Estimated by a model fitted to DFT

When R-3m RbLuO2(10-14) on P-3m1 CaI2(0001) is calculated with surrogate r²SCAN+rVV10, the work of separation W_sep is 0.25 J/m^2.